| crystal | method | remark | result |
|---|---|---|---|
| In0.8Ta0.2Se1.7 on GaN | ML-r2SCAN with hybrid band edges | a learned potential made the glass; this method failed a lab check | conduction-edge offset (In0.8Ta0.2Se1.7 relative to GaN) 0.4 eV |
| La2Si2O7 on GaN | ML-r2SCAN with hybrid band edges | a learned potential made the glass; this method failed a lab check | conduction-edge offset (La2Si2O7 relative to GaN) 2.8 eV |
| amorphous Al0.9Sr0.1O1.45 on Ga2AsSb | ML-r2SCAN with hybrid band edges | a learned potential made the glass; this method failed a lab check | conduction-edge offset (Al0.9Sr0.1O1.45 relative to Ga2AsSb) 2.6 eV |
| Sn0.8La0.2O1.9 on GaN | ML-r2SCAN with hybrid band edges | a learned potential made the glass; this method failed a lab check | conduction-edge offset (Sn0.8La0.2O1.9 relative to GaN) -0.7 eV |
| Al0.9Nd0.1O1.09N0.27 on 4H-SiC | ML-r2SCAN with hybrid band edges | a learned potential made the glass; this method failed a lab check; 4f levels left out | conduction-edge offset (Al0.9Nd0.1O1.09N0.27 relative to 4H-SiC) 0.8 eV |
| Hf0.8Ti0.2O1.22N0.52 on 4H-SiC | ML-r2SCAN with hybrid band edges | a learned potential made the glass; this method failed a lab check | conduction-edge offset (Hf0.8Ti0.2O1.22N0.52 relative to 4H-SiC) -0.2 eV |
| Ga0.6Sc0.4O1.09N0.27 on 4H-SiC | ML-r2SCAN with hybrid band edges | a learned potential made the glass; this method failed a lab check | conduction-edge offset (Ga0.6Sc0.4O1.09N0.27 relative to 4H-SiC) -0.4 eV |
| amorphous Ti0.6Be0.4O1.6 on GaN | ML-r2SCAN with hybrid band edges | a learned potential made the glass; this method failed a lab check | conduction-edge offset (Ti0.6Be0.4O1.6 relative to GaN) 0.8 eV |
| amorphous Ca0.6Hf0.4O1.4 on GaP | ML-r2SCAN with hybrid band edges | a learned potential made the glass; this method failed a lab check | conduction-edge offset (Ca0.6Hf0.4O1.4 relative to GaP) 1.3 eV |
| amorphous Tm0.5Zn0.5O0.91P0.23 on GaN | ML-r2SCAN with hybrid band edges | a learned potential made the glass; this method failed a lab check; 4f levels left out | conduction-edge offset (Tm0.5Zn0.5O0.91P0.23 relative to GaN) 0.7 eV |
| amorphous Ga0.5P0.5S1.45N0.36 on InGaAs2 | ML-r2SCAN with hybrid band edges | a learned potential made the glass; this method failed a lab check | conduction-edge offset (Ga0.5P0.5S1.45N0.36 relative to InGaAs2) 2.6 eV |
| Ca0.7Ti0.3O1.3 on 4H-SiC | ML-r2SCAN with hybrid band edges | a learned potential made the glass; this method failed a lab check | conduction-edge offset (Ca0.7Ti0.3O1.3 relative to 4H-SiC) -0.1 eV |